Formula  Space group  Method  Reflectance at a wavelength of 633 nm [%]
La4MgCoSnPt  P2/m, monoclinic  ML-r2SCAN meta-GGA  52.4
VRuS4  Amm2, orthorhombic  ML-r2SCAN+rVV10  41.7
Ba3CaAg2  C2/m  ML-r2SCAN meta-GGA  63.0
Mg4Sc5Ta6Ni9  P-31m, trigonal  ML-r2SCAN meta-GGA  53.8
ScIn2Zn9  R-3m  ML-r2SCAN meta-GGA  68.8
Sr8Ca4MgTi2Rh15  P3, trigonal  ML-r2SCAN meta-GGA  53.4
Bi7In3  R3m, rhombohedral  ML-r2SCAN+rVV10  74.9
BiInS2  P63/mmc, hexagonal  ML-r2SCAN meta-GGA  35.2